Surrogate-model predictions for real and hypothetical materials (not simulated directly)

Au(001) on a ScPO4(100) substrate was studied in ML-r2SCAN+rVV10 with HSE06 band edges, where its electron injection barrier equals 2.48 eV.
Fm-3m PbTe(100) on I4/mmm Ca4As2O(001) was studied in ML-r2SCAN+rVV10 with HSE06 band edges, where its valence band offset of PbTe with respect to Ca4As2O equals 0.28 eV.
As vacancy in AsAt (P63/mmc) was studied in ML-r2SCAN+rVV10 with HSE06 band edges (remark: further charges may be stable), where its trap level Et − Ev (0/-) equals 0.18 eV.
Sc5Cr3N8 (R-3m, No. 166) was studied in ML-DFT-r2SCAN (remark: without LO-TO splitting), where its highest-frequency Γ mode without LO–TO splitting equals 659 cm-1.